Crystal & Theory & Remark & Effective metal work function [eV] \\
\hline
a-HfO$_2$ covered by largely disordered IrPb, with 2 interfacial O atoms per nm² & ML-r2SCAN & a learned potential made the glass; this method failed a lab check & 4.71 \\
crystalline NiV on amorphous HfO2 & ML-r2SCAN & a learned potential made the glass; this method failed a lab check & 4.09 \\